A fitted model's guesses for known or invented materials (not calculations):

amorphous germanium-antimony-tellurium-sulfur (4 at.% Ge, 15 at.% Sb, 43 at.% Te and 38 at.% S)
functional: ML-r2SCAN+D3
remark: a learned potential made the glass
formation energy: 0.0 eV/atom

amorphous gallium-germanium-tellurium-selenium (7 at.% Ga, 10 at.% Ge, 13 at.% Te and 70 at.% Se)
functional: ML-r2SCAN+D3
remark: a learned potential made the glass
formation energy: -0.1 eV/atom

amorphous germanium-silicon-antimony-selenium-sulfur (9 at.% Ge, 15 at.% Si, 21 at.% Sb, 45 at.% Se and 10 at.% S)
functional: ML-r2SCAN+D3
remark: a learned potential made the glass
formation energy: -0.3 eV/atom

amorphous La18.9Mg10Si9.2Y2O59.8
functional: ML-r2SCAN meta-GGA
remark: a learned potential made the glass
formation energy: -3.4 eV/atom

amorphous Y69Sr22Si9 oxide
functional: ML-r2SCAN meta-GGA
remark: a learned potential made the glass
formation energy: -3.4 eV/atom

amorphous Si34.2Mg4.2O39.4N22.2
functional: ML-r2SCAN meta-GGA
remark: a learned potential made the glass
formation energy: -2.1 eV/atom

amorphous S55Al26Y19 oxynitride with 18% N
functional: ML-r2SCAN meta-GGA
remark: a learned potential made the glass
formation energy: -2.4 eV/atom

amorphous Ta21.9Si7.6Y3.7O49.4N17.4
functional: ML-r2SCAN meta-GGA
remark: a learned potential made the glass
formation energy: -2.5 eV/atom